Surrogate-model predictions

formula	method	remark	work per unit area to separate the interface into two free surfaces [J m⁻²]
orthorhombic Mo2C(101) grown on orthorhombic GeSe(100)	surrogate r2SCAN+rVV10	this method failed a lab check: work of separation	2.12
cubic ScS(100) grown on trigonal Hf2N2S(01-11)	surrogate r2SCAN+rVV10	this method failed a lab check: work of separation	1.17
I4/mcm Co2B(101) on Pm-3m HoRh(110)	surrogate r2SCAN+rVV10	-	3.71
β-Li3Sb(110) grown on tetragonal AlInP2(112) [zincblende (110)]	surrogate r2SCAN+rVV10	-	0.95
rhombohedral InBO3(10-14) grown on HfO2(010) [Pbca]	surrogate r2SCAN+rVV10	-	1.92
monoclinic ZnSiO3(110) grown on tetragonal AgYTe2(001)	surrogate r2SCAN+rVV10	-	0.89
orthorhombic CaTiO3(010) grown on tetragonal CaMoO4(001)	surrogate r2SCAN+rVV10	-	1.42
face-centered cubic Al(111) grown on tetragonal Nb5Se4(100)	surrogate r2SCAN+rVV10	-	0.62
hexagonal LiO(11-20) grown on cubic CsBr(110)	surrogate r2SCAN+rVV10	-	0.71
P4/nmm ZrSiS(001) on P-421m BaTe3(001)	surrogate r2SCAN+rVV10	this method failed a lab check: work of separation	0.29
Fm-3m Pt(100) on R-3m NaHF2(01-12)	surrogate r2SCAN+rVV10	this method failed a lab check: work of separation	0.43
orthorhombic SrGd2O4(001) grown on cubic perovskite KTaO3(110)	surrogate r2SCAN+rVV10	-	1.49